# Approximate values from a learned model for real and hypothetical materials

Task: estimate the ML-r2SCAN+rVV10 result for LuAsSe3 (P-62m).
Answer: B_0 29.5 GPa

Task: estimate the ML-r²SCAN result for monoclinic Sc14Ta3Sn6Mo15Ir6 (#12).
Answer: B_0 160 GPa

Q: What does ML-r2SCAN+U give for triclinic Y7Ag16CoO32 (#1)?
A: The B_0 is 137 GPa.

Q: What does ML-r2SCAN+rVV10 give for Sc4Se5 (I4/m)?
A: The B_0 is 72 GPa.

Q: What does ML-r²SCAN give for trigonal ZrNiAgGe (#164)?
A: The B_0 is 137 GPa.

Task: estimate the ML-r²SCAN result for rhombohedral CeNdIn6Ni2Ir2 (#160).
Answer: B_0 104 GPa

Task: estimate the ML-r²SCAN result for hexagonal Ba2GePt6 (#186).
Answer: B_0 126 GPa

Task: estimate the ML-r²SCAN result for orthorhombic K3NiF5 (#63).
Answer: B_0 42.2 GPa